Machine-learning estimates, not calculations

| Formula | Theory | Ideal work of separation [J m-2] |
|---|---|---|
| SrCaSi(101)/Li₃PO₄(100) interface | ML-r2SCAN+rVV10 | 0.8 |
| LiCl(100)/Bi₂In₄S₉(100) interface | ML-r2SCAN+rVV10 | 0.2 |
| Zr₅Ge₃(101̄0)/RuAl(100) interface | ML-r2SCAN+rVV10 | 5.3 |
| TaB₂(101̄2)/BaAg₂(011) interface | ML-r2SCAN+rVV10 | 2 |